Estimates for ideal, clean interfaces

Calculations on a bcc Nb(110)/hexagonal MgB2(0001) junction with ML-r2SCAN+rVV10 yield a work of separation (WoS) of 6.97 J/m^2.